Surrogate-model predictions

cubic GaAs(100) deposited on tetragonal BaZrN2(001)
functional: estimated r2SCAN+rVV10
work of interfacial separation: 1.38 J/m^2

Ni(111)–Mo-ended MoB2(0001) interface
functional: estimated r2SCAN+rVV10
remark: this method has passed no lab check, and failed one on pairs that react
work of separation (WoS): 4.84 J/m^2

Al(111) on TaN-ended Ta2N(10−11) (ε-Fe2N structure)
functional: estimated r2SCAN+rVV10
remark: this method has passed no lab check, and failed one on pairs that react
work of separation (WoS): 2.37 J/m^2

rhombohedral LiPb(10-11) deposited on hexagonal Co(10-10)
functional: estimated r2SCAN+rVV10
work of interfacial separation: 2.24 J/m^2

cubic Mo3Ga(110) deposited on face-centered cubic Ni(111)
functional: estimated r2SCAN+rVV10
work of interfacial separation: 4.31 J/m^2

monoclinic ZrO2(11-1) deposited on rock-salt CdO(100)
functional: estimated r2SCAN+rVV10
work of interfacial separation: 1.13 J/m^2

anti-ThCr2Si2-type La2BiO2(103) deposited on monoclinic NdSe2(10-2)
functional: estimated r2SCAN+rVV10
remark: this method failed a lab check: work of separation
work of interfacial separation: 1.29 J/m^2

Pnma ZrPtGe(100) on Pmmn Cu3Ge(001)
functional: estimated r2SCAN+rVV10
work of interfacial separation: 3.11 J/m^2

tetragonal CuAu(101) deposited on tetragonal BaZrN2(001)
functional: estimated r2SCAN+rVV10
remark: this method failed a lab check: work of separation
work of interfacial separation: 1.07 J/m^2

Cmcm BaPdS2(110) on Fm-3m BaF2(110)
functional: estimated r2SCAN+rVV10
work of interfacial separation: 0.6 J/m^2

Fm-3m NaBr(100) on Cmce LaOS(201)
functional: estimated r2SCAN+rVV10
work of interfacial separation: 0.47 J/m^2

Pm-3m MgAu(111) on Pm-3m KMgH3(110)
functional: estimated r2SCAN+rVV10
remark: this method failed a lab check: work of separation
work of interfacial separation: 1.06 J/m^2

cubic La2Hf2O7(110) deposited on cubic ScPtSb(110)
functional: estimated r2SCAN+rVV10
work of interfacial separation: 0.93 J/m^2

Cmcm FeAl6(111) on Im-3m W(110)
functional: estimated r2SCAN+rVV10
work of interfacial separation: 4.13 J/m^2

tetragonal Ta2B(101) deposited on cubic ZrRh3(100)
functional: estimated r2SCAN+rVV10
work of interfacial separation: 5.39 J/m^2

Au(001) on KCl(110) (rock salt structure)
functional: estimated r2SCAN+rVV10
remark: this method failed a lab check: a work of adhesion's change between two substrates
work of separation (WoS): 0.47 J/m^2